Machine-learning estimates, not calculations

compound	theory	remark	work of separation [J m-2]
film of cubic TiW(100) [bcc (100)] on orthorhombic PtO₂(010)	ML-predicted r2SCAN+rVV10	this method failed a lab check: work of separation	5.83
film of cubic Fe(100) on Pu2C3-type Y₂C₃(100)	ML-predicted r2SCAN+rVV10	-	2.54
film of perovskite Ti₃AlC(110) on tetragonal Ta₃B₂(111)	ML-predicted r2SCAN+rVV10	-	4.96
C2/m MgMoO4(110) on P63/mmc InSe(0001)	ML-predicted r2SCAN+rVV10	-	0.23